* NdSb (100) deposited on BaNiO3 (10-10): ML-r²SCAN+rVV10 with HSE06 band edges (remark: this method failed a lab check; 4f levels left out) Ec − EF at the interface 0.54 eV
* I-4 Ni3P(110) on P63mc BeO(11-20), fit 4: ML-r²SCAN+rVV10 with HSE06 band edges (remark: this method failed a lab check) Ec − EF at the interface 5.16 eV
* LaMg (100) deposited on Li2ZnSnSe4 (100) [I-4]: ML-r²SCAN+rVV10 with HSE06 band edges (remark: this method failed a lab check) Ec − EF at the interface 0.42 eV
* SiTe2 (01-11) deposited on Si2CN4 (100): ML-r²SCAN+rVV10 with HSE06 band edges (remark: this method failed a lab check) Ec − EF at the interface 3.45 eV